Estimates for ideal, clean interfaces

Compound, Theory, Remark, Result
Nb₂B₃ (111) (Cmcm)/FeNi (101) (P4/mmm), estimated r2SCAN+rVV10, -, interface separation energy 3.78 J m-2
CdSe (111)A (F4̄3m)/FeGa₃ (111) (P4₂/mnm), estimated r2SCAN+rVV10, -, interface separation energy 1.19 J m-2
LiPb (112̄0) (R3̄m)/La₂SiO₅ (100) (P2₁/c), estimated r2SCAN+rVV10, this method failed a lab check: work of separation, interface separation energy 0.9 J m-2
AgI (110) (F4̄3m)/PbTiO₃ (100) (Pm3̄m), estimated r2SCAN+rVV10, -, interface separation energy 0.4 J m-2
RbTmS₂ (101̄4) (R3̄m)/Sr₂NI (101̄4) (R3̄m), estimated r2SCAN+rVV10, -, interface separation energy 1.06 J m-2
CoSn (0001) (P6/mmm)/Cu₃Au (100) (Pm3̄m), estimated r2SCAN+rVV10, -, interface separation energy 3.4 J m-2
BaSnF₆ (011̄2) (R3̄)/RbBr (100) (Fm3̄m), estimated r2SCAN+rVV10, -, interface separation energy 0.35 J m-2
Pnnm PtO2(010) on Fm-3m RbI(110), estimated r2SCAN+rVV10, -, interface separation energy 0.4 J m-2
Pt₃Sn (111)/CaCO₃ (101̄4) (calcite type), estimated r2SCAN+rVV10, this method failed a lab check: a work of adhesion's change between two substrates, work of interfacial separation per unit area 0.66 J m-2
Ir₄Si₅ (001) (P2₁/m)/Au (100) (Fm3̄m), estimated r2SCAN+rVV10, -, interface separation energy 2.76 J m-2
R-3m KLaO2(10-14) on Fd-3m Si(100), estimated r2SCAN+rVV10, -, interface separation energy 1.91 J m-2
NbRh₃ (111) (Pm3̄m)/LaGa₂ (0001) (P6/mmm), estimated r2SCAN+rVV10, -, interface separation energy 3.76 J m-2
Fm-3m Al(100) on R-3m RbLuS2(0001), estimated r2SCAN+rVV10, this method failed a lab check: work of separation, interface separation energy 0.29 J m-2
Pm-3m Sc3InN(111) on P63/mmc Er(10-11), estimated r2SCAN+rVV10, -, interface separation energy 2.8 J m-2
Fm-3m ZrN(100) on Pm-3m HoMg(100), estimated r2SCAN+rVV10, -, interface separation energy 2.13 J m-2
RbTbSe₂ (0001) (R3̄m)/RbLuSe₂ (0001) (R3̄m), estimated r2SCAN+rVV10, -, interface separation energy 1.24 J m-2